Estimates, from a fitted model

For each compound: ML-estimated stiffness coefficient C11 [GPa]; ML-estimated volume per atom [Å³]; ML-estimated total thermal conductivity [W/(cm K)]
CrB1.8124Ga0.1576 | 519, 8.2, 0.234
CoSr3P2O9 | 147, 13.0, 0.0221
CaTlF3 | 94, 17.3, 0.0138
ZnCsF3 | 81, 17.1, 0.0201
Zn0.95S0.99Se0.01 | 108, 19.9, 0.139
CuGa2O4 | 271, 10.3, 0.062
KCl0.29Br0.71 | 36.7, 34, 0.0293
ZnSnPbF8 | 89, 13.7, 0.0108